Properties predicted by machine learning for materials that may not exist

compound & space group & system & theory & remark & result \\
\hline
MgMoN2 & P6_3/mmc & point defect O_Mg & ML-r2SCAN with HSE06 band edges & further charges may be stable & charge-state transition level (+1/0) under the CBM 1.36 eV \\
Sc4Bi3Rh3Se5 & P-4 & - & ML-r2SCAN & - & Poisson's ratio (μ) 0.322 \\
Fe6Cu2NiGe9S3O24 & Pc & - & ML-r2SCAN+U & - & universal anisotropy 1.06 \\
Ni8Pd6Pt13 & P-3m1 & - & ML-r2SCAN & - & average imaginary part of the interband relative permittivity (800–2500 nm) 58.3 \\
C8H4O6Pu & C2/c & - & ML-r2SCAN + SOC & - & k-linear conduction-band spin-splitting coefficient 0.0000 eV Å \\
Pt5Sb2Sn4 & C2/m & - & ML-r2SCAN & - & Im ε_inter at ħω = 5 eV 7.83 \\
CuBeGaSe3 & Cm & point defect Si_Ga, under the most favorable growth conditions for the defect & ML-r2SCAN with HSE06 band edges & further charges may be stable & formation energy in the 0 charge state with the Fermi level at the valence band maximum 1.66 eV \\
MnPd3O8 & Cm & - & ML-r2SCAN+U and HSE06 & - & absolute value of the hydrostatic piezoelectric charge coefficient 2.30 pC/N \\